Estimates, from a fitted model

Columns: ML-estimated bandgap [eV]; ML-estimated volume per atom [Å³]; ML-estimated thermal expansion coefficient [10⁻⁶ K⁻¹]; ML-estimated thermal conductivity [W/(m K)]; ML-estimated Debye temperature [K]
BaAg₂PbS₄ is 1.58, 25, 15.0, 0.55, 180
TmCu₂O₂ is 2.86, 12.9, 10.8, 2.29, 310
InN0.97As0.03 is 0.81, 15.5, 4.0, 45.8, 380
Li₂Ti₃O₇ is 3.59, 10.8, 13.5, 3.57, 650
GaBiSeBr4 is 2.21, 32, 20.9, 0.52, 130
Sb₂IClO₂ is 2.50, 23, 22.2, 1.18, 180
K₂CuAs₄O₁₂ is 3.11, 14.4, 14.0, 3.03, 340
Al₀.₄Ga₁.₆KS₃.₅ is 3.45, 25, 17.0, 1.29, 250
In1.98Ga0.02CuS3.5 is 1.48, 22, 9.9, 2.52, 260
InP₀.₉₅Sb₀.₀₅ is 1.23, 26, 4.7, 20.9, 290
Ag₅As(S₂F)₂ is 1.90, 19.3, 20.0, 0.284, 170
Ga1.842V0.15P0.0046O3 is 4.13, 10.6, 7.2, 5.8, 560
K3TbAlCrO6 is 3.33, 14.1, 12.9, 1.72, 460
NaScSe1.96O0.04 is 2.33, 23, 18.0, 2.56, 290
Mg₀.₂₄₆Mn₀.₅₇₄Al₀.₄₀₅Si₀.₇₇₅O₃ (#148) is 5.49, 10.2, 6.5, 3.31, 710
Cs₂Hg₃Te₀.₅Se₃.₅ is 1.87, 33, 25.3, 0.275, 120